tetragonal Sc5Mg4Rh in P4/mmm | ML-r2SCAN | predicted bandgap energy: 0.00 eV